Task: estimate the ML-r²SCAN result for Mg$_3$Sb$_3$Si$_5$Sr$_2$ [P1].
Answer: bulk modulus 47.1 GPa